Within ML-r²SCAN, monoclinic Sc6AgAs2Se3 (#12) is found to have a plasma frequency of 2.52 eV.
Interstitial O in orthorhombic Ca3GeO (#62) (Δμ at the growth limit of lowest defect ΔHf) was studied in ML-r2SCAN+rVV10 with HSE06 band edges (remark: further charges may be stable), where its formation energy with Fermi level in mid gap equals 1.80 eV.
In(001) [I4/mmm] grown on Ni3P(101) [I-4] was studied in ML-r2SCAN+rVV10 (remark: this method failed a lab check), where its work of separation equals 2.41 J/m².
Within ML-HSE06 with spin–orbit coupling, the interface of Al0.625Ga0.375As with Al0.75Ga0.25As0.625P0.375 (substrate: Ge(110)) (remark: this method failed a lab check) is found to have an electron barrier from the first layer into the second of -0.16 eV.
Within ML-r2SCAN with HSE06 band edges, interstitial O in orthorhombic La2TiO5 (#62) (Δμ at the growth limit of lowest defect ΔHf) (remark: further charges may be stable) is found to have a formation energy with Fermi level in mid gap of 0.40 eV.
Within ML-r2SCAN+rVV10, monoclinic Na2Gd2Zr2Nb2Se17 (#12) is found to have a bulk modulus of 31.3 GPa.
a NaCl(110) [Fm-3m]/GaO2H(100) [Pnma] junction was studied in ML-r2SCAN+rVV10 with HSE06 band edges, where its valence offset (film less substrate) equals 0.68 eV.
The (010) facet of orthorhombic V4SeS3Cl3 (#36) (from the bulk band edges) was studied in ML-r²SCAN, where its ionization energy equals 5.82 eV.
Within ML-r²SCAN, orthorhombic Ra2BN2F (#62) (remark: without LO-TO splitting) is found to have a top optical phonon of 1744 cm-1.
Within an ML model of the study of adsorption in HSE06 (starting from r2SCAN+rVV10's structures), the (111) surface of Ag3Au (Pm-3m) is found to have an adsorption energy of S by HSE06 of -0.20 eV.
Within ML-r2SCAN+rVV10, the Ag2WSe4 bilayer (remark: this method failed a lab check) is found to have a work of separation of 0.275 J/m².
Within ML-r2SCAN+rVV10 with HSE06 band edges, a Sr2PdO3(001) [Immm]/Na2PtO2(001) [Immm] junction is found to have a valence offset (film less substrate) of -0.26 eV.
Pd13Te3(100) [Fd-3m] on Y2Ge2O7(001) [P43212] was studied in ML-r2SCAN+rVV10 with HSE06 band edges (remark: this method failed a lab check), where its electron barrier equals 1.96 eV.
Within ML-r2SCAN+rVV10 with HSE06 band edges, P63/mmc Sr(10-11) on Immm Sr2PdO3(001) (remark: this method failed a lab check) is found to have an electron barrier of 0.39 eV.
Within ML-HSE06, the (201) surface of Ba3TaAs3Te (Pnma) (from the bulk band edges) is found to have an ionization energy of 3.91 eV.
Substitutional P on the Si site in trigonal SiO2 (#154) was studied in ML-r2SCAN with HSE06 band edges (remark: further charges may be stable), where its transition level above valence band (+1/0) equals 5.97 eV.
Within ML-r²SCAN, monoclinic CaCoIn2 (#9) is found to have an estimated band gap of 0.00 eV.
Within ML-r²SCAN, the (100) facet of monoclinic Y3Au3Ga8 (#12) is found to have a work function of 4.09 eV.
a Cu3Au(111) coating on LiTaO3(10−10) was studied in ML-r2SCAN+rVV10 (remark: this method failed a lab check), where its work of separation equals 0.84 J/m².
The (110) surface of Pt2Si (I4/mmm) was studied in ML-RPBE, where its work function equals 4.99 eV.
Within ML-r2SCAN+D3, a-Ge28Si17Sb3Te39S13 (remark: a learned potential made the glass) is found to have a formation energy of -0.02 eV/atom.
a-HfO2 covered by largely disordered PtTi was studied in ML-r²SCAN (remark: a learned potential made the glass), where its unrelaxed work of separation equals 3.97 J/m².
The (10-12) facet of hexagonal SePd2 (#194) was studied in ML-r²SCAN, where its work function equals 5.07 eV.
Within ML-r²SCAN, Ge as a dilute alloying solute in α-Ta is found to have a heat of solution from its element of -0.56 eV.